Rough figures, taken from calculations and perturbed at random.

Q: What is the approximate HSE06 complex binding energy (neutral pair from neutral constituents, > 0 is attractive) for As at the Si position adjacent to Al at the Si position (As_Si–Al_Si) in α-quartz SiO2? A: 4.4 eV.
We consider a Ga-vacancy complex (Va_Si–Ga_Si) in Si, for which the approximate HSE06 E(1+/0) - E_VBM is 0.25 eV.
The approximate r2SCAN+rVV10 number for the ideal work of separation of MgSe(100) (Fm-3m) on top of LaTaO4(100) (P2_1/c) is about 1.44 J/m².
Checked the approximate r2SCAN+rVV10 with HSE06 band edges CBM of the top layer relative to the bottom layer for monolayer InSe stacked on monolayer SnS and got -1.36 eV.
The E_mig within the (0 0 1) plane for Hf hopping between interstitial positions in AlN (q = +4) (remark: In r2SCAN a form with the displaced host atom further from the guest, or the host further rearranged, lies up to 0.6 eV below the lowest compact form), according to approximate HSE06, is 1.4 eV.
The approximate HSE06 functional places the change in the band offsets of In0.25Ga0.75N relative to GaN for substitutional B on the Ga or In site at the In0.25Ga0.75N/GaN(0001) heterointerface (incorporated dose: 2.85x10^14 at/cm2) at about -0.1 eV.
In the approximate HSE06 description of Sc at the Ti position adjacent to La at the Sr position (Sc_Ti–La_Sr) in tetragonal TiSrO3 (remark: sensitive to the host's soft mode; the perfect host can distort, which the reference lacks), the complex binding energy (neutral pair from neutral constituents, > 0 is attractive) is 3.52 eV.
The entry for Pnma CaSnO3(001) on Pnma Sb2Se3(100) records the approximate r2SCAN+rVV10 with HSE06 band edges CBM of the film relative to the substrate as 0.0 eV.
Here the CBM of Al0.25Ga0.75N relative to GaN for the Al0.25Ga0.75N/GaN(0001) heterojunction is given by approximate r²SCAN as 0.32 eV.
At the approximate r²SCAN level, the metastable E(1+/0) - E_VBM for Re on W's site next to interstitial H in 2H-WS2 (P63/mmc) is about -0.37 eV.
